ML-r2SCAN+rVV10 predicts that Ba3NbSb4 in Pnma has a Drude plasma frequency of 1.4 eV.

ML-r²SCAN predicts that Y2Al5In5Ir2 in Pmm2 has a Drude plasma frequency of 3.5 eV.

ML-r2SCAN+rVV10 predicts that the (100) Zr₃Ca₃As₄P₂O₂₄ surface in Cc has an ionization potential of 7.3 eV.

ML-r2SCAN+rVV10 gives Rb2Sr(SeO3)2 in R-3m a formation enthalpy of -1.8 eV/atom.

ML-r2SCAN+rVV10 gives a-Si-Ba-Zr-O-N (cation ratio Si:Ba:Zr = 74:17:9, N/(N+O) = 0.14) (remark: a learned potential made the glass) a dens. of 3.3 g/cm³.

ML-r2SCAN with HSE06's shift predicts that amorphous hafnium titanium germanium oxide (Ti/(Hf+Ti+Ge) = 0.23, Ge/(Hf+Ti+Ge) = 0.07) (remark: a learned potential made the glass; this method failed a lab check) has a predicted Eg (Tauc) of 4.3 eV.

ML-r²SCAN predicts that TaRbSiO₅ in P1̄ has a static dielectric constant of 15.

ML-r2SCAN+rVV10 with HSE06 band edges gives Pt3Sn(111) on ZrO2(001) (tetragonal zirconia structure) an n-type Schottky barrier height of 1.6 eV.

ML-r²SCAN gives a neutral Ba monovacancy (V_Ba) in SrBaGe₂B₄S₁₂ in P6̄ (μ_Ba at the Ba-rich limit) an E_f of 7.8 eV.

ML-r2SCAN+rVV10 gives Ti₂AlN (0001) (P6₃/mmc)/BaMgF₄ (010) (Cmc2₁) (remark: this method failed a lab check) a W_sep of 0.8 J/m2.

ML-HSE gives Ba2CoVO6 in Fm-3m a high-frequency dielectric constant of 6.6.

ML-HSE gives InAuGeTe₄ in I4̄ a high-frequency dielectric constant of 12.

ML-r2SCAN+rVV10 gives the (100) FeCd₇Mg₁₄Ca₂Se₂₄ surface in Cmc2₁ an ionization potential of 5.2 eV.

ML-HSE predicts that Nb on the Ga site (Nb_Ga) in NbGaSr₂O₆ in P2₁/c (remark: further charges may be stable) has a trap level Et − Ev (−/0) of 4.3 eV.

an ML model of the study of adsorption in HSE06 (starting from r2SCAN's structures) predicts that the (100) MnLaC surface in P4/nmm has a HSE06 adsorption energy of O of -2.8 eV.

ML-r²SCAN gives U₂As₂O₁₁ in P2₁/c a valence-band hole effective mass of 9 m0.

ML-r2SCAN+rVV10 with HSE06 band edges predicts that AuBr (001) (P4₂/ncm)/ZnAl₂Te₄ (100) (I4̄) has a valence band offset Ev(AuBr) − Ev(ZnAl₂Te₄) of 0.4 eV.

ML-r²SCAN predicts that Po₂Te₄Mo₃ in P6̄m2 has a B0 of 32 GPa.

ML-r²SCAN predicts that Zn₄AuTi₅ in P4/mmm has a B0 of 124 GPa.

ML-r²SCAN gives Pb₄Al₂NbZr₇MgC₄ in Pm a formation enthalpy of -0.6 eV/atom.

ML-r2SCAN+rVV10 with HSE06 band edges gives PbTe (100) (Fm3̄m)/MoTe₂ (0001) (P6₃/mmc) a valence band offset Ev(PbTe) − Ev(MoTe₂) of 0.4 eV.

ML-r²SCAN gives Hf2Pd12P7 in P-6 a Drude plasma frequency of 2.1 eV.

ML-r²SCAN predicts that the (100) RuAg₃Sr₂O₆ surface in C2/m (from the bulk band edges) has an ionization potential of 4.3 eV.

ML-r²SCAN gives BaSr3Au2 in C2/m a Drude plasma frequency of 2.2 eV.

ML-r2SCAN+rVV10 predicts that I41/amd YSi2(001) on R-3c Ti2O3(0001) (remark: this method failed a lab check) has a W_sep of 1.9 J/m2.

ML-r2SCAN+rVV10 gives amorphous W94O6 at 2.232 g/cm³ (remark: a learned potential made the glass) a formation energy of 0.4 eV/atom.

ML-r²SCAN predicts that the LaIr₅–Ga₂AsSb (001) interface has an interface energy E_int of -0.6 J/m2.

ML-r2SCAN+rVV10 gives BiGa3S6 in Pnma a B0 of 33 GPa.

ML-r²SCAN predicts that the (211) surface of Co3FeS4 in P-43m has an electron work function of 5.3 eV.

ML-r²SCAN gives the (210) surface of La2CaAs in P21/c a γ_surf of 0.7 J/m2.

ML-r2SCAN with HSE06 band edges gives the WIr₃–InGaP₂ (001) interface (remark: this method failed a lab check) an n-type Schottky barrier height of 0.8 eV.

ML-r2SCAN with HSE06's shift predicts that amorphous zirconium tantalum oxide (Ta/(Zr+Ta) = 0.13) (remark: a learned potential made the glass; this method failed a lab check) has a predicted Eg (Tauc) of 4.9 eV.